Estimated by a model fitted to DFT

crystal & symmetry & system & functional & remark & transition level ε(1+/0) measured from the VBM [eV] \\
\hline
tungstenite (WS2) & P6_3/mmc & Fe_i–N_S & estimated DFT-HSE06 & shallow levels aren't counted & 1.01 \\